Estimates, from a fitted model

Columns: ML-estimated θ_D [K]; ML-estimated volume per atom V₀ [Å³ per atom]; ML-estimated bulk modulus [GPa]
KPAuSe3: 146 27.3 19
TbTiB4: 864 10.30 200
TlTe2: 128 33.4 24
Sr2SiS4: 274 24.4 41
HfCoRh: 291 14.80 200
tetragonal Sr5Cl2O8 (I4/mmm): 324 16.43 62
La2Sb12Ir5W4: 227 21.5 120
CrCl: 234 19.60 28
SbRhIn: 248 20.2 120
tetragonal Sr0.73Ca0.27PPd3 (I41md): 233 17.62 110
SeI4: 103 40.2 10
Mn3Ge2Te6: 156 27.6 28
SmBi(TaO4)2: 374 13.40 140
La0.25Ce0.75Cu0.97Sb2: 224 24.4 69
Sb1.51As0.49: 212 28.0 42
ZrN2: 712 10.11 280